Output of a DFT surrogate

ML-r2SCAN+U run on GaVSe2O8 (P21/c) finished: mh* = 5.8 m_0
ML-r2SCAN with HSE06's shift run on amorphous Ti73Bi19Ni8 oxide (remark: a learned potential made the glass; this method failed a lab check) finished: estimated optical band gap Eg from the Tauc plot = 3.74 eV